## Ag₅Sb₃ in P4/mmm, No. 123
ML-r²SCAN results
ωp: 6.12 eV

## Li₂SiO₃(100)–Nb(110) interface
ML-r²SCAN+rVV10 results
remark: this method failed a lab check
reversible work per unit area to separate the interface into two free surfaces: 0.74 J/m2

## ErTlO3 in Pnma, (100) surface, from the bulk band edges
ML-HSE results
remark: 4f levels left out
ionisation energy: 6.85 eV

## La2IrSn8 in P4/mmm, (113) surface
ML-r²SCAN results
E_vac − EF: 3.90 eV

## (101) KAuAsS₃ surface in C2/m, No. 12
ML-r²SCAN+rVV10 results
ionisation energy: 5.14 eV

## Pbcm CaNb2O4(100) on Ia-3 AgSbF6(100)
ML-r²SCAN+rVV10 with HSE06 band edges results
barrier height for holes going from CaNb₂O₄ to AgSbF₆: 3.26 eV

## ScGa₂O₄ in P3̄m1, No. 164
ML-r²SCAN+rVV10 results
elastic shear modulus: 41.0 GPa

## Al0.125Ga0.875As/In0.4375Ga0.5625As on AlAs(001)
ML-HSE06 + spin-orbit coupling results
remark: this method failed a lab check
barrier height for electrons going from Al₀.₁₂₅Ga₀.₈₇₅As to In₀.₄₃₇₅Ga₀.₅₆₂₅As: -0.41 eV

## Ni₃Fe in P6₃/mmc, No. 194
ML-r²SCAN results
electron-phonon resistivity at 300 K: 3.34 uOhm cm

## omega-phase titanium, copper dissolved at low concentration
ML-r²SCAN results
dissolution energy from the elemental solute: 0.43 eV

## Sc₃Hf₇C₉ in R3̄m, No. 166
ML-r²SCAN results
elastic shear modulus: 149 GPa

## FeCrSbTe₆ in C2/c, No. 15
ML-r²SCAN+U results
remark: without LO-TO splitting
highest Γ-point phonon frequency: 223 cm^-1

## TlP3O8 in C2/c
ML-HSE results
optical permittivity ε_opt: 2.67

## stannic selenide (SnSe₂) in P2₁/c, No. 14, Br substitutional on Se
ML-HSE results
remark: further charges may be stable
(+1/0) level relative to the valence band maximum: 1.46 eV

## Rb2Sb4S7 in P21/c, Rb migration by the interstitial mechanism, charge: 2, path: the easiest
ML-r²SCAN+rVV10 on a learned potential's paths results
diffusion barrier: 0.37 eV

## face-centered cubic Pd(111) on top of cubic GaSb(110)
ML-r²SCAN+rVV10 results
remark: this method failed a lab check
work per unit area to separate the interface into two free surfaces: 2.66 J/m2

## Sc₂Nb₃C₄ in P6₁22, No. 178
ML-r²SCAN results
unscreened plasma frequency ωp from the r²SCAN functional: 2.42 eV

## Hf₄Ti₂Cr₃Ir₂PtN₃ in P4/mmm, No. 123
ML-r²SCAN results
heat of formation: -1.17 eV/atom

## KTaO₃/BiGaO₃ heterojunction, pseudomorphic on K₀.₅Ag₀.₅TaO₃(001)
an ML model of a dielectric-dependent hybrid + spin-orbit coupling results
remark: this method failed a lab check
barrier height for holes going from KTaO₃ to BiGaO₃: -0.97 eV

## amorphous Al–Ag–Te (28 at.% Al, 10 at.% Ag and 62 at.% Te)
ML-r²SCAN+rVV10 results
remark: a learned potential made the glass
density (d): 5.25 g/cm³

## PdBi₂ contact to single-layer InSe
ML-r²SCAN+rVV10 with HSE06 band edges results
remark: this method failed a lab check
electron barrier height: 0.08 eV

## MgSi2P2F2 in C2/c, (100) surface
ML-r²SCAN+rVV10 results
ionisation energy: 4.87 eV

## InₓGa₁₋ₓAs (x = 0.5625)/AlAs heterojunction, pseudomorphic on In₀.₃₁₂₅Ga₀.₆₈₇₅As₀.₉₃₇₅P₀.₀₆₂₅(001)
ML-HSE06 + spin-orbit coupling results
remark: this method failed a lab check
barrier height for electrons going from In₀.₅₆₂₅Ga₀.₄₃₇₅As to AlAs: 0.58 eV

## BaMg5O6 in C2/m
ML-r²SCAN results
static dielectric constant κ: 21.3

## (101) MgCr₂Zr₂N₅ surface in I4/mmm, No. 139
ML-GGA-PBEsol results
E_vac − EF: 3.53 eV

## K₃TaPo₃Se in R3m, No. 160
ML-r²SCAN results
remark: without LO-TO splitting
highest Γ-point phonon frequency: 268 cm^-1

## (130) TbSnNb surface in Cmcm, No. 63
ML-r²SCAN results
E_vac − EF: 3.80 eV

## YSi₂Pt in Pmma, No. 51
ML-r²SCAN results
ωp: 3.98 eV

## Y₂SnAs in Cmcm, No. 63
ML-r²SCAN+rVV10 results
elastic shear modulus: 45.8 GPa

## Mg₂NiCu in Fm3̄m, No. 225
ML-r²SCAN results
electron-phonon resistivity at 300 K: 4.9 uOhm cm

## amorphous zirconium silicon oxide (Si/(Zr+Si) = 0.37)
ML-r²SCAN+rVV10 results
remark: a learned potential made the glass
density (d): 4.26 g/cm³

## a-HfO₂/crystalline WZrN₂ interface, with 4.5 interfacial O atoms per nm²
ML-r²SCAN results
remark: a learned potential made the glass
unrelaxed work of adhesion: 4.59 J/m2